Machine-learning estimates, not calculations

| Crystal | Theory | Remark | Work of separation [J/m²] |
|---|---|---|---|
| Pm-3m MgAu(110) on F-43m CdS(100) | surrogate r2SCAN+rVV10 | this method failed a lab check: work of separation | 1.23 |
| P-3m1 Co2AlSi2(11-20) on P-6m2 WC(10-10) | surrogate r2SCAN+rVV10 | - | 3.85 |
| GaAs(110) [F-43m] with a Ni(100) [Fm-3m] overlayer | surrogate r2SCAN+rVV10 | this method failed a lab check: work of separation | 2.73 |
| BaHCl(001) [P4/nmm] with a ThCl4(001) [I41/amd] overlayer | surrogate r2SCAN+rVV10 | - | 0.3 |